Properties predicted by machine learning (not simulated directly).

B₄C(010)/CaSO₄(100) was studied in ML-r²SCAN+rVV10 with HSE06 band edges, where its valence band offset ΔEv (positive if lower in CaSO₄) equals 3.15 eV. Within ML-r²SCAN+rVV10 with HSE06 band edges, Mn on the P site in monoclinic P₂O₃(TeO₃)₂ (#14) (in the growth that favours it most) (remark: further charges may be stable) is found to have a formation energy (EF = Eg/2) of 1.29 eV. rhombohedral PbNi₃₇O₃₈ (#148) was studied in ML-r²SCAN+U, where its estimated energy band gap equals 2.78 eV. triclinic KMn(CO₃)₂ (#2) was studied in ML-r²SCAN+U (remark: without LO-TO splitting), where its highest optical phonon frequency at Γ equals 1505 cm-1. Within ML-GGA-PBEsol, Ba4InO (I41/a) is found to have an electron-phonon resistivity at 300 K of 128 μΩ·cm. Interstitial Al in InAl3As4 (P-43m) was studied in ML-HSE (remark: further charges may be stable), where its (+/0) donor level above the valence band equals 2.07 eV. an InₓGa₁₋ₓP (x = 0.4375)/In₀.₃₁₂₅Al₀.₆₈₇₅As₀.₅P₀.₅ heterostructure grown on GaAs(001) was studied in ML-HSE06+SOC (remark: this method failed a lab check), where its valence band offset ΔEv (positive if lower in In₀.₃₁₂₅Al₀.₆₈₇₅As₀.₅P₀.₅) equals 0.07 eV. Within ML-r²SCAN+rVV10 with HSE06 band edges, a TaC(100)/CdZnTe₂(100) [zincblende (110)] Schottky contact (remark: this method failed a lab check) is found to have an electron barrier height of 0.69 eV. Pd(001) on TiO2-ended BaTiO3(001) (cubic perovskite structure) was studied in ML-r²SCAN+rVV10 with HSE06 band edges, where its electron barrier height equals 0.46 eV. Within ML-GGA-PBEsol, hexagonal ZrMn₆Si₆ (#191) is found to have a B0 of 200 GPa. Mo on Th's site in In2MoO4(ThO3)2 (P21/c) was studied in ML-r²SCAN+rVV10 with HSE06 band edges (remark: further charges may be stable), where its (+/0) donor level above the valence band equals 2.86 eV. Within ML-GGA-PBEsol, cubic Ca₇ZnIn₁₆O₃₂ (#215) is found to have a shear elastic modulus of 38.4 GPa. amorphous Si48Ta42Ca10 oxide was studied in ML-r²SCAN with HSE06's shift (remark: a learned potential made the glass; this method failed a lab check), where its estimated optical band gap (Tauc) equals 5.11 eV. an In₀.₉₃₇₅Ga₀.₀₆₂₅As₀.₅P₀.₅/Hg₀.₃₁₂₅Cd₀.₁₈₇₅Mg₀.₅S₀.₃₁₂₅Se₀.₆₈₇₅ heterostructure grown on InP(001) was studied in ML-HSE06+SOC (remark: this method failed a lab check), where its valence band offset ΔEv (positive if lower in Hg₀.₃₁₂₅Cd₀.₁₈₇₅Mg₀.₅S₀.₃₁₂₅Se₀.₆₈₇₅) equals 0.87 eV. glassy Te₀.₈₆W₀.₁₄O₂.₁₄ was studied in ML-r²SCAN with HSE06's shift (remark: a learned potential made the glass; this method failed a lab check), where its estimated optical band gap (Tauc) equals 3.51 eV. Within ML-r²SCAN, monoclinic K₅TaBi₁₈Mo₃Cl₁₈O₃₂ (#7) is found to have an optical dielectric constant calculated with r2SCAN of 4.93. tetragonal VPt₆Al (#123) was studied in ML-r²SCAN, where its B0 equals 253 GPa. Within ML-r²SCAN+rVV10 with HSE06 band edges, monolayer MoSi2N4 on Cd(0001) (remark: this method failed a lab check) is found to have an electron barrier height of 0.08 eV. Within ML-r²SCAN with HSE06 band edges, InAlAs₂(110) with a TaRu overlayer (remark: this method failed a lab check) is found to have an electron barrier height of 0.48 eV. tetragonal MnAlAs (#129) was studied in ML-r²SCAN, where its ΔHf equals -0.31 eV/atom. Within ML-GGA-PBEsol, a hexagonal ScPd₂Ga(101̄2) slab (#194) is found to have a surface energy γ of 1.50 J m-2. The (201) surface of Ag3Sn2Cl7 (Cm) was studied in ML-r²SCAN+rVV10, where its surface energy γ equals 0.26 J m-2. a triclinic Lu₂Mo₄O₁₅(001) slab (#2) (from the bulk band edges) was studied in ML-HSE, where its IP equals 9.44 eV. Within ML-HSE, Sm on the Cd site in cubic ordered CdTe₀.₈₇₅Se₀.₁₂₅ (#216) (remark: further charges may be stable; 4f levels left out) is found to have a (+/0) donor level above the valence band of 1.42 eV.